# Output of a DFT surrogate for possibly hypothetical materials

1. Ra2Ca2H6IBr (P-3m1), (10-12) facet: ML-r²SCAN+rVV10 specific surface energy 0.48 J/m²
2. Sr5Al3 (Fmmm), (011) facet: ML-r²SCAN+rVV10 specific surface energy 0.60 J/m²